# Machine-learning estimates for real and hypothetical materials (not simulated directly)

With an ML model of the study of adsorption in HSE06 (starting from r2SCAN+rVV10's structures), we obtain for the (010) face of Sr2InRuO6 (P21/c, #14) a HSE06 ΔE_ads(O) of 1.96 eV.

With ML-DFT (r2SCAN), we obtain for the (10-10) face of Lu2Fe12P7 (P-6, #174) a COOH adsorption energy (r2SCAN) of -2.44 eV.

With ML-RPBE, we obtain for the (102) surface of Cu3SiSe4 (I-42m) a RPBE-calculated fluorine adsorption energy ΔE_F* of -0.21 eV.

With an ML model of the study of adsorption in HSE06+D4 (starting from r2SCAN's structures), we obtain for the (112) face of MnVPd6 (P4/mmm, #123) an adsorption energy of hydrogen from HSE06 with the D4 dispersion correction of -0.78 eV.